Estimated by a model fitted to DFT

We ran estimated HSE06 on one Ba atom in place of a host Hf atom as a nearest neighbour of an interstitial Mn atom in monoclinic HfO2 (remark: shallow levels aren't counted) and found that its transition level above valence band (+2/+1) is 1.81 eV.
We ran ML-HSE06 on the nearest-neighbour pair of a single S atom replacing O and Nb on the Al sublattice in α-Al2O3 and found that its binding energy associated with Nb_Al(+2) + S_O(+2) → Nb_Al–S_O(+4) is -0.96 eV.
When the Ti interstitial in charge state +3 in SiC (4H) is calculated with ML-predicted HSE06, the migration barrier is 2.65 eV.